Formula  Symmetry  System  Theory  Remark  Result
BaSn3O4  P-62c  interstitial Al  an ML model of the study of a defect (r²SCAN, against HSE06's band edges)  further charges may be stable  energy of formation of the defect with the Fermi energy at the gap centre, in the growth limit that favours it 4.26 eV
Sb2Te2S  R-3m  N on Sb's site, in the growth that favours it most  ML-r²SCAN+rVV10 with HSE06 band edges  further charges may be stable  defect formation enthalpy with the Fermi energy at midgap 2.73 eV
NaSc(SeO3)2  Pnma  Sc on Se's site, in the growth that favours it most  ML-r²SCAN with HSE06 band edges  further charges may be stable  defect formation enthalpy with the Fermi energy at midgap 2.48 eV
AlTaO4  C2/m  interstitial Cl  an ML model of the study of a defect (r²SCAN, against HSE06's band edges)  further charges may be stable  energy of formation of the defect with the Fermi energy at the gap centre, in the growth limit that favours it 3.47 eV